Values estimated by a neural network for materials that may not exist (not first-principles results):

Ba3CuUSe6 (R-3c) / ML-r2SCAN+rVV10 / effective mass of electrons: 7.1 m_e
YNO<sub>4</sub> (Im-3m, #229) / ML-r2SCAN+U / effective mass of electrons: 1.78 m_e
Ba<sub>4</sub>Sr<sub>4</sub>P<sub>4</sub>BrClF<sub>2</sub> (P1, #1) / ML-r2SCAN+rVV10 / effective mass of electrons: 0.48 m_e
LiPaI<sub>4</sub>Cl<sub>2</sub> (C2, #5) / ML-r2SCAN+rVV10 / effective mass of electrons: 26.6 m_e